# Surrogate-model predictions for possibly hypothetical materials (not simulated directly)

Crystal & Symmetry & System & Functional & Result \\
\hline
calcium molybdate (110) surface & Ia-3d & - & an ML model of the study of adsorption in HSE06+D4 (starting from r2SCAN's structures) & E_ads(H) from HSE06+D4 0.57 eV \\
K3Nb6SeBr17 (100) surface & C2/c & - & an ML model of the study of adsorption in HSE06 (starting from r2SCAN's structures) & HSE06 adsorption energy of HCOO -0.64 eV \\
Hf4Os3Au (100) surface & Im-3m & - & ML-RPBE & RPBE ΔE_ads(*H) -0.74 eV \\
Bi3SbO7 & P-1 & (01-1) surface & ML-r2SCAN & ΔE_H* (r2SCAN) -0.18 eV \\
Ru3GaAs2 (100) surface & Cmmm & - & ML-RPBE & RPBE ΔE_ads(*O) 0.87 eV \\
CoPd6 (101) surface & C2/m & - & an ML model of the study of adsorption in HSE06 (starting from r2SCAN+rVV10's structures) & energy of sulfur adsorption with the Heyd–Scuseria–Ernzerhof (HSE06) functional -1.70 eV \\
ZnMg2O3 (011) surface & Immm & - & ML-r2SCAN & r²SCAN adsorption energy of CO -0.56 eV \\
Mn3As & Pm-3m & (111) surface & an ML model of the study of adsorption in HSE06 (starting from r2SCAN+rVV10's structures) & energy of oxygen adsorption with the Heyd–Scuseria–Ernzerhof (HSE06) functional -0.76 eV \\
ScZrPd2 (100) surface & Cmcm & - & ML-r2SCAN & ΔE_C* (r2SCAN) 1.65 eV \\
Ir2Si (0001) surface & P-3m1 & - & ML-r2SCAN & r²SCAN adsorption energy of H2O -0.53 eV \\
Nd2Cu3Si5 (001) surface & P-4m2 & - & an ML model of the study of adsorption in HSE06+D4 (starting from r2SCAN's structures) & energy of adsorption of H2O from the D4-corrected HSE06 hybrid functional -0.66 eV \\
Y2Pt4GaPb (0001) surface & P-3m1 & - & ML-r2SCAN & r²SCAN adsorption energy of COOH -1.80 eV \\
TiMoCo2Sn2 (112) surface & P21/m & - & ML-RPBE & RPBE ΔE_ads(*N) -1.14 eV \\
AcPd2Pt5 (103) surface & Immm & - & an ML model of the study of adsorption in HSE06 (starting from r2SCAN's structures) & energy of chlorine adsorption with the Heyd–Scuseria–Ernzerhof (HSE06) functional -1.42 eV \\
Y2MnCo3Ge4 & P-4m2 & (112) surface & an ML model of the study of adsorption in HSE06 (starting from r2SCAN+rVV10's structures) & energy of sulfur adsorption with the Heyd–Scuseria–Ernzerhof (HSE06) functional -1.99 eV \\
Hf6CoZn2 (10-10) surface & P-62m & - & ML-RPBE & RPBE ΔE_ads(*H) -1.02 eV \\